| formula | space group | system | method | result |
|---|---|---|---|---|
| RbY2AsTe2 | P-1 | temperature: 300 | ML-r2SCAN+rVV10 | mean lattice thermal conductivity with one isotope of each element at 300 K by the Boltzmann equation in r2SCAN 2.18 W/(m K) |
| SnO(TeO4) | C2/c | at 300 kelvin | ML-DFT (r2SCAN) | isotopically pure lattice thermal conductivity 8.9 W/(m K) |
| K16MgZn4P8 | R-3m | temperature: 300 | ML-DFT (r2SCAN) | mean lattice thermal conductivity with one isotope of each element at 300 K by the Boltzmann equation in r2SCAN 0.79 W/(m K) |
| CaMgSe2 | R-3m | - | ML-DFT (r2SCAN) | mean lattice thermal conductivity with one isotope of each element at 300 K by the Boltzmann equation in r2SCAN 6.1 W/(m K) |
| Y2ZnPdO6 | P213 | at 300 kelvin | ML-r2SCAN+U | isotopically pure lattice thermal conductivity 3.9 W/(m K) |
| Ag2MnSnTe4 | I-42m | at 300 K | ML-r2SCAN+rVV10 | isotopically pure lattice thermal conductivity 1.05 W/(m K) |
| Mg2CdBe2S5 | I-4m2 | - | ML-DFT (r2SCAN) | mean lattice thermal conductivity with one isotope of each element at 300 K by the Boltzmann equation in r2SCAN 11.5 W/(m K) |
| Rb2GdYS4 | P-3m1 | at 300 kelvin | ML-DFT (r2SCAN) | isotopically pure lattice thermal conductivity 3.7 W/(m K) |
| Ra3HfS5 | I4/mcm | at 300 kelvin | ML-r2SCAN+rVV10 | isotopically pure lattice thermal conductivity 0.74 W/(m K) |
| Li2SnSiO4 | I-42m | - | ML-DFT (r2SCAN) | mean lattice thermal conductivity with one isotope of each element at 300 K by the Boltzmann equation in r2SCAN 4.1 W/(m K) |
| HgAs2 | P3112 | at 300 kelvin | ML-r2SCAN+rVV10 | isotopically pure lattice thermal conductivity 1.14 W/(m K) |
| LiGdSe2O8 | C2/c | at 300 kelvin | ML-DFT (r2SCAN) | isotopically pure lattice thermal conductivity 1.89 W/(m K) |
| KYMg4Se6 | P-3m1 | temperature: 300 | ML-DFT (r2SCAN) | mean lattice thermal conductivity with one isotope of each element at 300 K by the Boltzmann equation in r2SCAN 7.3 W/(m K) |
| RbSb2O4(PO4) | C2/c | - | ML-DFT (r2SCAN) | mean lattice thermal conductivity with one isotope of each element at 300 K by the Boltzmann equation in r2SCAN 2.25 W/(m K) |
| Zn3BeS4 | R3m | - | ML-DFT (r2SCAN) | mean lattice thermal conductivity with one isotope of each element at 300 K by the Boltzmann equation in r2SCAN 19.9 W/(m K) |
| Sr3Ga3SbGe2O14 | P-1 | at 300 kelvin | ML-DFT (r2SCAN) | isotopically pure lattice thermal conductivity 2.10 W/(m K) |
| MgF2 (magnesium difluoride) | P21/c | at 300 kelvin | ML-DFT (r2SCAN) | isotopically pure lattice thermal conductivity 11.5 W/(m K) |
| CoSbS (cobalt sulfoantimonide) | Fdd2 | at 300 kelvin | ML-DFT (r2SCAN) | isotopically pure lattice thermal conductivity 14.5 W/(m K) |
| Sr3Al3SbSi2O14 | P321 | at 300 kelvin | ML-DFT (r2SCAN) | isotopically pure lattice thermal conductivity 2.84 W/(m K) |
| HfOS (hafnium oxysulfide) | P4/nmm | - | ML-DFT (r2SCAN) | mean lattice thermal conductivity with one isotope of each element at 300 K by the Boltzmann equation in r2SCAN 13.6 W/(m K) |
| KMg4P3 | Cmcm | at 300 kelvin | ML-r2SCAN+rVV10 | isotopically pure lattice thermal conductivity 2.64 W/(m K) |
| SrCrSn2F8 | Pmmm | at 300 kelvin | ML-r2SCAN+U | isotopically pure lattice thermal conductivity 1.23 W/(m K) |
| SmLuHfSeO4 | Pma2 | temperature: 300 | ML-DFT (r2SCAN) | mean lattice thermal conductivity with one isotope of each element at 300 K by the Boltzmann equation in r2SCAN 4.9 W/(m K) |
| MgSiO3 (magnesium metasilicate) | R-3 | - | ML-r2SCAN+rVV10 | mean lattice thermal conductivity with one isotope of each element at 300 K by the Boltzmann equation in r2SCAN 28.3 W/(m K) |